Estimates for ideal, clean interfaces

compound; theory; remark; interface separation energy [J/m^2]
Hf-terminated HfB2(0001) with a Pt(001) overlayer; estimated r2SCAN+rVV10; this method has passed no lab check, and failed one on pairs that react; 6.98